Neural-network predictions for possibly hypothetical materials:

Cd2K2O6Po(001) (C2/m), from the bulk band edges
functional: ML-DFT (r2SCAN)
E_vac − E_VBM: 3.03 eV

K2CdCr2O8·2H2O(001) (P-1), from the bulk band edges
functional: ML-DFT (r2SCAN)
E_vac − E_VBM: 7.18 eV

CsAu3S2 (P-3m1), (0001) surface, from the bulk band edges
functional: ML-r²SCAN+rVV10
E_vac − E_VBM: 3.91 eV

AuH2Na(0001) (R-3m), from the bulk band edges
functional: ML-DFT (r2SCAN)
E_vac − E_VBM: 3.81 eV

HfNa3O11P3(001) (P-1), from the bulk band edges
functional: ML-hybrid DFT (HSE06)
E_vac − E_VBM: 8.47 eV

Sr6BiAl(BO3)6 (P-3m1), (10-11) surface, from the bulk band edges
functional: ML-hybrid DFT (HSE06)
E_vac − E_VBM: 6.34 eV

Zn2CoF6 (C2/c), (10-1) surface, from the bulk band edges
functional: ML-hybrid DFT (HSE06)
E_vac − E_VBM: 8.28 eV

BeCa2P2(0001) (P-3m1), from the bulk band edges
functional: ML-hybrid DFT (HSE06)
E_vac − E_VBM: 3.04 eV

Sm2LuSi6N11 (P4bm), (111) surface, from the bulk band edges
functional: ML-hybrid DFT (HSE06)
remark: 4f levels left out
E_vac − E_VBM: 5.81 eV

SrAl2O4 (Pnma), (013) surface, from the bulk band edges
functional: ML-hybrid DFT (HSE06)
E_vac − E_VBM: 7.06 eV

CoPtO4·5H2O(011) (P-1), from the bulk band edges
functional: ML-hybrid DFT (HSE06)
E_vac − E_VBM: 6.31 eV

NaN15 (C2), (100) surface, from the bulk band edges
functional: ML-hybrid DFT (HSE06)
E_vac − E_VBM: 8.06 eV

Mg5O9Zn4(041) (Cmc2_1), from the bulk band edges
functional: ML-hybrid DFT (HSE06)
E_vac − E_VBM: 6.75 eV

Ga2Li3O6Tl(010) (Pmc2_1), from the bulk band edges
functional: ML-DFT (r2SCAN)
E_vac − E_VBM: 6.40 eV

AgHgPS4(101) (Pc), from the bulk band edges
functional: ML-hybrid DFT (HSE06)
E_vac − E_VBM: 6.49 eV

Er2IrK3S6(10-1) (C2/m), from the bulk band edges
functional: ML-hybrid DFT (HSE06)
remark: 4f levels left out
E_vac − E_VBM: 4.61 eV

Gd7Y14Ge3N25 (P-3m1), (01-13) surface, from the bulk band edges
functional: ML-hybrid DFT (HSE06)
E_vac − E_VBM: 3.63 eV

O7Pd2V2(001) (C2/c), from the bulk band edges
functional: ML-hybrid DFT (HSE06)
E_vac − E_VBM: 7.23 eV

B2CdSe4(100) (I-4), from the bulk band edges
functional: ML-r²SCAN+rVV10
E_vac − E_VBM: 6.24 eV

InMgS5Ta(100) (P-1), from the bulk band edges
functional: ML-DFT (r2SCAN)
E_vac − E_VBM: 6.50 eV

Cs3FeH5(110) (I4/mcm), from the bulk band edges
functional: ML-DFT (r2SCAN)
E_vac − E_VBM: 2.68 eV

Ba5CaTe6(131) (C2/m), from the bulk band edges
functional: ML-hybrid DFT (HSE06)
E_vac − E_VBM: 4.74 eV

CaGa2Ge2O8(110) (P-1), from the bulk band edges
functional: ML-r²SCAN+rVV10
E_vac − E_VBM: 7.91 eV

Th2Mn2S3O3 (P-42m), (101) surface, from the bulk band edges
functional: ML-DFT (r2SCAN)
E_vac − E_VBM: 4.83 eV